README: all listed values are machine-learned estimates of what the stated method would give and should not be cited as calculations or measurements. Some random noise has been added.

For reference, the surrogate HSE06 complex binding energy (sum of the two neutral formation energies minus that of the neutral pair) for a substitutional Te atom directly beside Zr at a site normally held by C in diamond is 1.4 eV.
Method: surrogate HSE06; property: neutral-state binding energy; structure: CeO2 (Fm-3m) containing the Li interstitial and Na substituting for Ce as nearest neighbours; value: 4.2 eV.
Question: For quartz-type GeO2 with a vacancy left by a missing Ge atom sitting right next to a single Cu interstitial (remark: all defects neutral), what is the pairwise binding energy in surrogate HSE06? Answer: about 6.8 eV.
For substitutional Bi on the Mo site in the first coordination shell of an adsorbed Nb atom in monolayer MoTe2, the pair binding strength (energy by which the neutral pair lies below its separate neutral constituents) at the surrogate HSE06 level of theory is about 2.2 eV.
We report the surrogate HSE06 neutral-state binding energy for As at a site normally held by O next to substitutional In on the Ce site in fluorite CeO2 as 2.3 eV.
What does surrogate HSE06 give for the defect binding energy (pair and separate parts all uncharged, positive means bound) of the defect formed when the B monovacancy captures Ta at an interstitial site in zinc-blende BAs? about 3.4 eV.
Property: binding energy (cost of moving the two defects far apart, all species neutral); system: an interstitial Li atom next to Mn on the Y sublattice in bixbyite Y2O3; surrogate HSE06 value: 1.4 eV.
With the surrogate HSE06 functional, the pairing energy (isolated neutral defects minus neutral pair, positive if bound) for GeO2 (P3121) containing one vanadium atom in place of a host Ge atom and Pd occupying one Ge site as nearest neighbours works out to 4.5 eV.
The complex binding energy (sum of the two neutral formation energies minus that of the neutral pair) that surrogate HSE06 assigns to a single Ba atom replacing Al as a nearest neighbour of the Cu interstitial in rhombohedral LaAlO3 is 4.4 eV.
We consider a pair of adjacent defects in θ-Al2O3 comprising interstitial Pt and the Bi-on-O substitution, for which the surrogate HSE06 pair stabilization energy (energy saved by combining two neutral defects into a neutral complex) is 3.90 eV.
In this work, the neutral-pair binding energy for the W_i defect and the As_O substitutional defect in adjacent positions in the zircon, ZrSiO4 lattice at the surrogate HSE06 level is 4.4 eV.
